Learned estimates of DFT results for possibly hypothetical materials (not first-principles results)

Compound  Symmetry  System  Method  E_surf [J m⁻²]
Ga2CaH2  P-3m1, trigonal  (0001) face  ML-GGA-PBEsol  0.77